# ML estimates for possibly hypothetical materials

[ML-HSE06] Cl4 Ga1 Hg1 Tl1 [No. 12], (111) face, from the bulk band edges: E_vac − E_VBM = 6.83 eV
[ML-r2SCAN] Hg1 O2 Sr1 [No. 141], (001) face, from the bulk band edges: E_vac − E_VBM = 4.62 eV
[ML-r2SCAN] O7 P2 Pd1 [No. 205], (100) face, from the bulk band edges: E_vac − E_VBM = 9.13 eV
[ML-r2SCAN] Cd1 Ge1 N2 [No. 92], (111) face, from the bulk band edges: E_vac − E_VBM = 5.71 eV
[ML-r2SCAN] Ca1 O5 Sn1 Zr1 [No. 15], (110) face, from the bulk band edges: E_vac − E_VBM = 7.05 eV
[ML-r2SCAN] P2 Zn1 [No. 15], (112) face, from the bulk band edges: E_vac − E_VBM = 5.26 eV
[ML-HSE06] N2 O3 Sn3 [No. 6], (012) face, from the bulk band edges: E_vac − E_VBM = 6.92 eV
[ML-r2SCAN] BaNb2O6 [C2/m], (010) surface, from the bulk band edges: E_vac − E_VBM = 6.64 eV
[ML-r2SCAN+U] As3O5F3 [Cc], (010) surface, from the bulk band edges: E_vac − E_VBM = 8.42 eV
[ML-HSE06] Cd1 Na4 O3 [No. 9], (331̄) face, from the bulk band edges: E_vac − E_VBM = 3.97 eV
[ML-r2SCAN] B5 Ca1 Na1 O9 [No. 14], (110) face, from the bulk band edges: E_vac − E_VBM = 7.28 eV
[ML-r2SCAN+rVV10] Cl3 Cs2 I1 O3 [No. 2], (100) face, from the bulk band edges: E_vac − E_VBM = 6.37 eV
[ML-HSE06] Ca1 Co1 F6 Fe1 [No. 102], (110) face, from the bulk band edges: E_vac − E_VBM = 5.99 eV
[ML-HSE06] Ba2 Cu1 H6 [No. 64], (110) face, from the bulk band edges: E_vac − E_VBM = 4.46 eV
[ML-HSE06] O6 Pu1 V2 [No. 2], (100) face, from the bulk band edges: E_vac − E_VBM = 6.61 eV
[ML-HSE06] Al1 K3 S3 [No. 12], (201̄) face, from the bulk band edges: E_vac − E_VBM = 4.47 eV